Surrogate-model predictions

Calculations on Mn replacing an Al atom beside an As_N substitution in wurtzite AlN with surrogate HSE06 (remark: shallow levels aren't counted) yield a position of the +2/+1 level above the VBM of 1.19 eV.
With ML-HSE06, we obtain for an O_Si substitution paired with interstitial cobalt in silicon (remark: shallow levels aren't counted) a charge transition level (0/-1) below the conduction band minimum of 0.16 eV.